Machine-learning estimates, not calculations

formula, theory, remark, ideal work of separation [J/m2]
Pm-3m ScRh3(100) on Pm-3m ScPt3(100), ML-r2SCAN+rVV10, -, 5.23
LaMg2(111) deposited on InS(101), ML-r2SCAN+rVV10, this method failed a lab check: work of separation, 2.31
Pd(111)/Si-terminated A15-structured V3Si(111) interface, ML-r2SCAN+rVV10, "this method has passed no lab check, and failed one on pairs that react", 4.49
Hf5Si3(10-11) deposited on CuAl2(101), ML-r2SCAN+rVV10, -, 3.63